A machine-learned model estimated all of the following values to approximate the stated functional; they are not calculations or measurements. Some random noise has been added.

In the case of an interface holding N at 1/2 monolayer coverage between Zn(0001) and Li$_{2}$O(110) (remark: not checked against measurements), the separation energy per unit area (after relaxation, impurity kept on the side that minimizes the energy) from ML-DFT (r2SCAN) is about 0.2 J m⁻².
We report the ML-DFT (r2SCAN) segregation energy per atom (most stable interface position minus a position inside the semiconductor) for a single Ag interstitial sitting between the Ti film and the Si(001) surface (remark: an idealized interface) as -2.39 eV.
The predicted total binding energy (neutral cluster relative to all its separate neutral parts, positive if bound) for a vacancy whose nearest neighbours include one Mg and two Sn in diamond-cubic Ge (Fd-3m), using ML-hybrid DFT (HSE06), is about 2.8 eV.
Method: ML-DFT (r2SCAN); property: dopant segregation energy (best interface site relative to the semiconductor interior, negative if the interface is preferred); structure: Co at an interstitial site at the LaSi (FeB type)/Ge(001) interface (remark: an idealized interface); value: -2.0 eV.
For the association energy (positive means attraction) for neutral defects of the Nb(i)–Cu(Al) pair in corundum (Al2O3), ML-hybrid DFT (HSE06) yields 7.9 eV.
With ML-r2SCAN+rVV10, the impurity-modified work of separation for the Ag(001)-on-PtCoO$_{2}$(01$\bar{1}$2) interface carrying 5.8 atoms/nm² of O (remark: this method has passed no lab check, and failed one on pairs that react) is 1.6 J m⁻².
Applied to the vacancy-dopant cluster BeSnV in Ge, ML-hybrid DFT (HSE06) gives the overall cluster binding energy (all species neutral, positive when more stable than the fully separated parts) as 1.1 eV.
Our ML-hybrid DFT (HSE06) estimate of the binding energy (positive if they attract) (between neutral defects) for a Sb–Sn defect pair (Sb$_{Ge}$–Sn$_{Si}$) in zinc-blende SiGe (F$\bar{4}$3m, No. 216, ordered alloy phase) is 0.30 eV.
For Ca on B's site next to Fe on B's site in BN (F-43m), we find the ML-hybrid DFT (HSE06) association energy (positive = bound) for neutral defects to be 0.1 eV.
Property: work of separation (relaxed separated slabs minus the joined interface, per unit area, with the impurity on its preferred side); system: the TiN(001)/baddeleyite-type ZrO$_{2}$($\bar{1}$11) stack with 11.3 atoms/nm² of Cl between the layers (remark: not checked against measurements); ML-DFT (r2SCAN) value: 0.0 J m⁻².
Q: What is the ML-DFT (r2SCAN) dopant segregation energy (best interface site relative to the semiconductor interior, negative if the interface is preferred) for a single Cr interstitial at the boundary between SiGe(001) and a film of Eu (remark: an idealized interface)? A: -2.5 eV.
Turning to the Se_C-Au_i complex in 4H-SiC (P6_3mc), the ML-hybrid DFT (HSE06) pairing energy for neutral defects (energy cost of separating the pair) amounts to 1.23 eV.
Density functional theory with ML-DFT (r2SCAN) puts the film-substrate work of separation (including relaxation, with the impurity remaining on the surface where it is more stable) for Ir(111) on MgWO$_{4}$(010) with S at a coverage of 2/3 ML trapped beneath the film (remark: not checked against measurements) at 0.03 J m⁻².
For the Cu(111)/B-ended Mo$_{2}$B(001) junction incorporating Cl at 1/4 monolayer coverage (remark: not checked against measurements), the ML-DFT (r2SCAN) film-substrate work of separation (including relaxation, with the impurity remaining on the surface where it is more stable) is 0.6 J m⁻².
